Estimates from a network trained on simulations for real and hypothetical materials (not first-principles results):

monoclinic N8NaP2V (C2/m), (001) surface, from the bulk band edges / ML-r²SCAN+U / electron affinity: 3.67 eV
tetragonal Ba2CaIn2O6 (I4/mmm), (001) surface, from the bulk band edges / ML-DFT-HSE06 / electron affinity: 2.56 eV